These calculated values have been blurred a little, so none is exact

rutile GeO2 (P42/mnm), Sb on Ge's site next to a vacancy of O by approximate hybrid DFT (HSE06) → transition level (+1/+3) below E<sub>c</sub> 2.82 eV
m-zirconium oxide, Ca-for-Zr substitution paired with a vacant O site by approximate hybrid DFT (HSE06) → double acceptor level (−2/−1) below E<sub>c</sub> 0 eV